Estimates for ideal, clean interfaces

Formula, Theory, Remark, Result
hexagonal BaAgP(0001)/hexagonal BeO(0001)A junction, ML-estimated r²SCAN+rVV10, -, work of separation (WoS) 0.83 J/m²
Fm-3m TbAs(100) on Cmcm YGe(111), ML-estimated r²SCAN+rVV10, -, work of separation (WoS) 1.27 J/m²
AlB2-type ThNi2(0001)/cubic LaCd(111) junction, ML-estimated r²SCAN+rVV10, -, work of separation (WoS) 3.21 J/m²
cubic Xe(100)/cubic BaSnO3(100) junction, ML-estimated r²SCAN+rVV10, -, work of separation (WoS) 0.27 J/m²
P4/mmm Sr2Nb5O9(001) on Pnnm CaCl2(100), ML-estimated r²SCAN+rVV10, this method failed a lab check: work of separation, work of separation (WoS) 0.63 J/m²
rock-salt NdS(100)/rock-salt NdTe(100) junction, ML-estimated r²SCAN+rVV10, -, work of separation (WoS) 0.84 J/m²
tetragonal CuAl2(101)/cubic TmMg(110) junction, ML-estimated r²SCAN+rVV10, -, work of separation (WoS) 2.52 J/m²
cubic SrMnO3(110)/orthorhombic Gd3NbO7(100) junction, ML-estimated r²SCAN+rVV10, -, work of separation (WoS) 1.94 J/m²
orthorhombic TiSi(210)/rock-salt InTe(100) junction, ML-estimated r²SCAN+rVV10, -, work of separation (WoS) 1 J/m²
orthorhombic Zr2Se(010)/cubic BaF2(111) junction, ML-estimated r²SCAN+rVV10, this method failed a lab check: work of separation, work of separation (WoS) 0.88 J/m²
δ-Ni2Si(100)/tetragonal MnIr(110) junction, ML-estimated r²SCAN+rVV10, -, work of separation (WoS) 4.56 J/m²
monoclinic HfTe3(001)/cubic TaN(100) junction, ML-estimated r²SCAN+rVV10, -, work of separation (WoS) 1.22 J/m²
orthorhombic YF3(010)/cubic BaZrO3(100) junction, ML-estimated r²SCAN+rVV10, -, work of separation (WoS) 0.65 J/m²
cubic TiNiSn(110)/tetragonal LaOF(001) junction, ML-estimated r²SCAN+rVV10, -, work of separation (WoS) 1.48 J/m²
orthorhombic Pd2B(010)/C15 NdPt2(110) junction, ML-estimated r²SCAN+rVV10, -, work of separation (WoS) 3.07 J/m²
tetragonal Cr5B3(112)/B27-TiB(001) junction, ML-estimated r²SCAN+rVV10, -, work of separation (WoS) 5.53 J/m²
Fm-3m ThP(100) on P63/mmc AlTi4N3(0001), ML-estimated r²SCAN+rVV10, -, work of separation (WoS) 2.91 J/m²
Fd-3m LuRh2(110) on I4/mmm TiAl3(001), ML-estimated r²SCAN+rVV10, -, work of separation (WoS) 4.36 J/m²
P63/mmc Be(0001) on Fd-3m Mg2GeO4(110), ML-estimated r²SCAN+rVV10, this method failed a lab check: work of separation, work of separation (WoS) 1.85 J/m²
hexagonal NdGa2(10-12)/fcc Pb(111) junction, ML-estimated r²SCAN+rVV10, -, work of separation (WoS) 1.5 J/m²
Pm-3n Mo3Si(111) on R-3m KNdS2(0001), ML-estimated r²SCAN+rVV10, this method failed a lab check: work of separation, work of separation (WoS) 0.61 J/m²
trigonal SrMg2Sb2(0001)/trigonal MgBr2(0001) junction, ML-estimated r²SCAN+rVV10, -, work of separation (WoS) 0.24 J/m²
Zr(0001) on GeO2(110) (rutile structure), ML-estimated r²SCAN+rVV10, this method failed a lab check: a work of adhesion's change between two substrates, interfacial cleavage energy 3.15 J/m²
Pm-3m CuAu3(111) on I4/mmm TiAl3(112), ML-estimated r²SCAN+rVV10, -, work of separation (WoS) 3.11 J/m²
CsCl-type ThTe(100)/tetragonal CsAgO(110) junction, ML-estimated r²SCAN+rVV10, this method failed a lab check: work of separation, work of separation (WoS) 2.85 J/m²
α-Ti3SiC2(0001)/tetragonal Pt3Ge(211) junction, ML-estimated r²SCAN+rVV10, -, work of separation (WoS) 5.18 J/m²
zircon-type TbAsO4(100)/cubic InAs(110) junction, ML-estimated r²SCAN+rVV10, -, work of separation (WoS) 0.55 J/m²
Fm-3m ZrO2(111) on Imma BaPbO3(110), ML-estimated r²SCAN+rVV10, -, work of separation (WoS) 0.86 J/m²
hexagonal SrPd5(10-10)/rhombohedral CaCN2(01-12) junction, ML-estimated r²SCAN+rVV10, this method failed a lab check: work of separation, work of separation (WoS) 0.97 J/m²
orthorhombic Pd3Te2(110)/tetragonal La2O2Te(101) junction, ML-estimated r²SCAN+rVV10, this method failed a lab check: work of separation, work of separation (WoS) 0.97 J/m²
P42/mnm MgF2(100) on P4/nmm CaHI(001), ML-estimated r²SCAN+rVV10, -, work of separation (WoS) 0.17 J/m²
D0a TaNi3(010)/hexagonal Pm(0001) junction, ML-estimated r²SCAN+rVV10, -, work of separation (WoS) 3.84 J/m²